Estimates for ideal, clean interfaces

surrogate r²SCAN+rVV10 run on face-centered cubic Rh(110)/hexagonal Ti(10-11) interface finished: work of separation = 6.2 J/m²
surrogate r²SCAN+rVV10 run on I4/mmm ZrH2(101) on Pnma Co2Si(100) finished: work of separation = 3.4 J/m²
surrogate r²SCAN+rVV10 run on hexagonal InN(11-20)/cubic BaSnO3(110) interface finished: work of separation = 1.5 J/m²
surrogate r²SCAN+rVV10 run on Fm-3m NiSi2(110) on Pm-3m ZrRh3(100) finished: work of separation = 4.5 J/m²
surrogate r²SCAN+rVV10 run on fcc Cu(111)/orthorhombic SrGa2Te4(010) interface (remark: this method failed a lab check: work of separation) finished: work of separation = 0.8 J/m²
surrogate r²SCAN+rVV10 run on tetragonal NiSi3P4(100)/monoclinic TiS3(001) interface finished: work of separation = 0.2 J/m²
surrogate r²SCAN+rVV10 run on orthorhombic IrGe(011)/cubic Laves phase HfMo2(100) interface finished: work of separation = 4.7 J/m²
surrogate r²SCAN+rVV10 run on P4/mmm FePd(001) on P3121 GeO2(10-11) (remark: this method failed a lab check: work of separation) finished: work of separation = 2.8 J/m²
surrogate r²SCAN+rVV10 run on hexagonal MoC(10-10)/tetragonal InPS4(100) interface (remark: this method failed a lab check: work of separation) finished: work of separation = 1.3 J/m²
surrogate r²SCAN+rVV10 run on cubic Rb2PtCl6(110)/cubic Na2Se(110) interface finished: work of separation = 0.3 J/m²
surrogate r²SCAN+rVV10 run on Fm-3m CaSe(100) on P212121 KAs(001) finished: work of separation = 0.3 J/m²
surrogate r²SCAN+rVV10 run on rutile-type RuO2(100)/orthorhombic Nb3B4(001) interface finished: work of separation = 4.8 J/m²
surrogate r²SCAN+rVV10 run on P63/mmc MnSb(10-10) on Pnma LaLuO3(100) (remark: this method failed a lab check: work of separation) finished: work of separation = 1.2 J/m²
surrogate r²SCAN+rVV10 run on C2/m NbAs2(001) on P63/mcm Sc5Ge3(10-10) finished: work of separation = 3.1 J/m²
surrogate r²SCAN+rVV10 run on bct Pa(101)/wurtzite-stannite Cu2MgSiS4(010) interface (remark: this method failed a lab check: work of separation) finished: work of separation = 2 J/m²
surrogate r²SCAN+rVV10 run on hexagonal close-packed Lu(10-10)/NaCl-type PaAs(100) interface finished: work of separation = 2.4 J/m²
surrogate r²SCAN+rVV10 run on fcc Cu(111)/hexagonal MoC(10-10) interface finished: work of separation = 3.7 J/m²
surrogate r²SCAN+rVV10 run on orthorhombic perovskite NaMgF3(010)/rhombohedral Al6Ge5(10-11) interface finished: work of separation = 0.6 J/m²
surrogate r²SCAN+rVV10 run on tetragonal ZrS(001)/tetragonal TiGa3(112) interface finished: work of separation = 1.6 J/m²
surrogate r²SCAN+rVV10 run on Zn(0001)/CoSi(001) (remark: this method has passed no lab check, and failed one on pairs that react) finished: work of separation = 2.1 J/m²
surrogate r²SCAN+rVV10 run on Pu2C3-type Y2C3(110)/cubic ScAl3(110) interface finished: work of separation = 2.4 J/m²
surrogate r²SCAN+rVV10 run on tetragonal SrMoO4(001)/tetragonal BiOF(001) interface finished: work of separation = 0.8 J/m²
surrogate r²SCAN+rVV10 run on tetragonal Pt2Si(112)/tetragonal TiAl(110) interface finished: work of separation = 3.6 J/m²
surrogate r²SCAN+rVV10 run on Fd-3m LiZn(110) on R-3 ZnTiO3(10-14) (remark: this method failed a lab check: work of separation) finished: work of separation = 1.3 J/m²